{"compound": "AlB4Er3O12", "space_group": "R32", "method": "ML-r2SCAN shifted to the HSE06 gap + spin-orbit coupling", "Abbe number": 66}
{"compound": "F8NOSb", "space_group": "P1", "method": "ML-r2SCAN shifted to the HSE06 gap", "Abbe number": 55.4}
{"compound": "C13H15VOS2", "space_group": "P21", "method": "ML-r2SCAN+rVV10 shifted to the HSE06 gap", "Abbe number": 12.5}
{"compound": "AsMg2Na3O6", "space_group": "C2/m", "method": "ML-r2SCAN shifted to the HSE06 gap", "Abbe number": 51.5}
{"compound": "C10H18O3", "space_group": "P2/m", "method": "ML-r2SCAN+rVV10 shifted to the HSE06 gap", "Abbe number": 77}
{"compound": "Na4O16PuW4", "space_group": "I41/a", "method": "ML-r2SCAN shifted to the HSE06 gap", "Abbe number": 39.8}
{"compound": "F7MoTl3", "space_group": "Cm", "method": "ML-r2SCAN+U shifted to the HSE06 gap", "Abbe number": 20.6}
{"compound": "Cl4LiMnTl", "space_group": "Imma", "method": "ML-r2SCAN+U shifted to the HSE06 gap", "Abbe number": 27.4}
{"compound": "NH3O3", "space_group": "P21/c", "method": "ML-r2SCAN+rVV10 shifted to the HSE06 gap", "Abbe number": 49.2}
{"compound": "HO4PSn", "space_group": "P21/c", "method": "ML-r2SCAN shifted to the HSE06 gap + spin-orbit coupling", "Abbe number": 26.8}
{"compound": "BiNa12Nb3O16", "space_group": "R3m", "method": "ML-r2SCAN shifted to the HSE06 gap", "Abbe number": 22.9}
{"compound": "InH2Cl3", "space_group": "P63/mmc", "method": "ML-r2SCAN+rVV10 shifted to the HSE06 gap", "Abbe number": 27.5}
{"compound": "AlB2O6Sc", "space_group": "C2/c", "method": "ML-r2SCAN shifted to the HSE06 gap", "Abbe number": 61.5}
{"compound": "H9O5P3", "space_group": "P21/c", "method": "ML-r2SCAN+rVV10 shifted to the HSE06 gap", "Abbe number": 57.8}
{"compound": "Cl2Cu3H2I2N3", "space_group": "P2/c", "method": "ML-r2SCAN+rVV10 shifted to the HSE06 gap", "Abbe number": 13.3}
{"compound": "Rb4CoMo4O15", "space_group": "P-1", "method": "ML-r2SCAN+U shifted to the HSE06 gap", "Abbe number": 27.1}
{"compound": "Cs2SrBr3Cl", "space_group": "Immm", "method": "ML-r2SCAN+rVV10 shifted to the HSE06 gap", "Abbe number": 38.7}
{"compound": "C8H16Cl2N2OPtS", "space_group": "P-1", "method": "ML-r2SCAN+rVV10 shifted to the HSE06 gap", "Abbe number": 34.0}
{"compound": "GdO4Ta", "space_group": "I41/amd", "method": "ML-r2SCAN shifted to the HSE06 gap", "Abbe number": 43.9}
{"compound": "Ag4O2N2S", "space_group": "Pna21", "method": "ML-r2SCAN shifted to the HSE06 gap", "Abbe number": 11.4}
{"compound": "Cl5Dy3S2", "space_group": "Pnma", "method": "ML-r2SCAN shifted to the HSE06 gap", "Abbe number": 24.1}
{"compound": "KNbCl6", "space_group": "C2/c", "method": "ML-r2SCAN+rVV10 shifted to the HSE06 gap", "Abbe number": 9.2}
{"compound": "K3Mg2O6P", "space_group": "C2/m", "method": "ML-r2SCAN shifted to the HSE06 gap", "Abbe number": 65}
{"compound": "BeCs2H12K2Mg3", "space_group": "P21/m", "method": "ML-r2SCAN shifted to the HSE06 gap", "Abbe number": 25.0}
{"compound": "AlBr4LiO6S3", "space_group": "Pnma", "method": "ML-r2SCAN+rVV10 shifted to the HSE06 gap", "Abbe number": 12.4}
{"compound": "NaO6UV", "space_group": "P21/c", "method": "ML-r2SCAN shifted to the HSE06 gap", "Abbe number": 22.2}
{"compound": "CdCrF6Tl", "space_group": "P-31c", "method": "ML-r2SCAN+U shifted to the HSE06 gap", "Abbe number": 43.0}
{"compound": "Cs3Li2GaMo4O16", "space_group": "I-42d", "method": "ML-r2SCAN shifted to the HSE06 gap", "Abbe number": 33.7}
{"compound": "F4H4N9O", "space_group": "I-4m2", "method": "ML-r2SCAN+rVV10 shifted to the HSE06 gap", "Abbe number": 21.9}
{"compound": "Al3F25Ge3Li4Mn2", "space_group": "P321", "method": "ML-r2SCAN+U shifted to the HSE06 gap", "Abbe number": 58.5}
{"compound": "SrCeNaCl6", "space_group": "P-31c", "method": "ML-r2SCAN+U shifted to the HSE06 gap", "Abbe number": 60.5}